Surrogate-model predictions

Q: What does ML-predicted DFT-HSE06 give for an As-on-Si substitution complexed with interstitial Na in quartz (SiO2) (space group No. 154) (remark: shallow levels aren't counted)?
A: The transition level above valence band (+2/+1) is 2.86 eV.

Q: What does ML-DFT-HSE06 give for a Mg-on-Mo substitution complexed with interstitial H in molybdenite (MoS2) (space group No. 194) (remark: shallow levels aren't counted)?
A: The transition level above valence band (0/-1) is 0.16 eV.

Q: What does ML-DFT-HSE06 give for a C-on-N substitution complexed with a Cu-on-Ga substitution in GaN (remark: shallow levels aren't counted)?
A: The transition level above valence band (+1/-1) is 1.22 eV.

Q: What does ML-DFT-HSE06 give for an As-on-In substitution complexed with a Ge-on-In substitution in InP (remark: shallow levels aren't counted)?
A: The transition level above valence band (+2/+1) is 0.56 eV.

Q: What does ML-DFT-HSE06 give for a Ca-on-Ga substitution complexed with an O vacancy in InGaZnO4 (space group No. 10) (modeled as an ordered alloy) (remark: shallow levels aren't counted)?
A: The transition level above valence band (+1/-1) is 2.89 eV.

Task: estimate the surrogate DFT-HSE06 result for a Lu-on-Ga substitution complexed with interstitial Fe in GaSb (remark: shallow levels aren't counted).
Answer: transition level above valence band (+1/0) 0.27 eV

Task: estimate the surrogate DFT-HSE06 result for a Ge-on-Y substitution complexed with a Sc-on-Y substitution in cubic Y2O3 (space group No. 206) (remark: shallow levels aren't counted).
Answer: transition level above valence band (-1/-2) 5.14 eV

Task: estimate the ML-estimated DFT-HSE06 result for a Sc-on-C substitution complexed with interstitial K in 4H-SiC (remark: shallow levels aren't counted).
Answer: transition level above valence band (+3/+2) 0.12 eV

Q: What does ML-DFT-HSE06 give for an Al-on-Mg substitution complexed with a Ti-on-Mg substitution in MgO (remark: shallow levels aren't counted)?
A: The transition level above valence band (+1/0) is 6.47 eV.

Q: What does ML-predicted DFT-HSE06 give for a C-on-Al substitution complexed with an O vacancy in rhombohedral perovskite LaAlO3 (remark: shallow levels aren't counted)?
A: The transition level above valence band (-1/-2) is 5.24 eV.

Task: estimate the surrogate DFT-HSE06 result for Mn on Hf's site next to Ta on Hf's site in monoclinic HfO2 (space group P21/c) (remark: shallow levels aren't counted).
Answer: transition level above valence band (+1/0) 1.63 eV

Task: estimate the ML-DFT-HSE06 result for a Fe-on-Ga substitution complexed with interstitial Cu in monoclinic Ga2O3 (remark: shallow levels aren't counted).
Answer: transition level above valence band (+2/+1) 1.94 eV

Q: What does estimated DFT-HSE06 give for a P-on-Ga substitution complexed with a Ga vacancy in CuAu-I ordered InGaAs2 (space group No. 115) (modeled as an ordered alloy) (remark: shallow levels aren't counted)?
A: The transition level above valence band (0/-1) is 0.29 eV.

Q: What does estimated DFT-HSE06 give for Y on Si's site next to a vacancy of O in HfSiO4 (space group I41/amd) (remark: shallow levels aren't counted)?
A: The transition level above valence band (+2/+1) is 0.51 eV.

Q: What does ML-DFT-HSE06 give for a Ga-on-B substitution complexed with interstitial Na in zinc-blende BN (remark: shallow levels aren't counted)?
A: The transition level above valence band (+1/0) is 4.79 eV.

Q: What does ML-estimated DFT-HSE06 give for a Sn substitutional complexed with a Zn substitutional in Ge (remark: shallow levels aren't counted)?
A: The transition level above valence band (-1/-2) is 0.18 eV.

Q: What does estimated DFT-HSE06 give for a Zr vacancy complexed with interstitial Co in monoclinic ZrO2 (remark: shallow levels aren't counted)?
A: The transition level above valence band (-1/-2) is 2.23 eV.

Task: estimate the estimated DFT-HSE06 result for Te on Si's site next to interstitial Co in diamond cubic Si (space group Fd-3m) (remark: shallow levels aren't counted).
Answer: transition level above valence band (+1/0) 1.1 eV

Task: estimate the ML-DFT-HSE06 result for a F-on-As substitution complexed with a Hf-on-Ga substitution in GaAs (remark: shallow levels aren't counted).
Answer: transition level above valence band (+1/-1) 0.91 eV

Task: estimate the ML-predicted DFT-HSE06 result for an Ag-on-Al substitution complexed with a Hf-on-Al substitution in AlN (remark: shallow levels aren't counted).
Answer: transition level above valence band (0/-1) 1.72 eV

Task: estimate the ML-estimated DFT-HSE06 result for a Hf-on-Zn substitution complexed with a Sc-on-Zn substitution in ZnSe (remark: shallow levels aren't counted).
Answer: transition level above valence band (+2/+1) 1.71 eV

Task: estimate the ML-estimated DFT-HSE06 result for an Al-on-Sr substitution complexed with interstitial H in tetragonal SrTiO3 (remark: shallow levels aren't counted).
Answer: transition level above valence band (+2/+1) 3.38 eV

Task: estimate the ML-predicted DFT-HSE06 result for a Cl-on-O substitution complexed with interstitial vanadium in α-Al2O3 (remark: shallow levels aren't counted).
Answer: transition level above valence band (0/-1) 7.81 eV

Task: estimate the ML-predicted DFT-HSE06 result for interstitial F complexed with interstitial N in A-type La2O3 (remark: shallow levels aren't counted).
Answer: transition level above valence band (+2/+1) 1.61 eV